Machine-learning estimates, not calculations

HfZrO4 in Pc, single Li atom replacing Hf paired with the V_Zr defect at nearest-neighbour distance, an ordered alloy by ML-HSE06 (remark: shallow levels aren't counted) → 0/-1 level relative to the VBM 1.14 eV
hafnon, HfSiO4, interstitial Hf atom and Sn on the Si sublattice side by side by estimated HSE06 (remark: shallow levels aren't counted) → thermodynamic -3/-4 level above the valence band 7.15 eV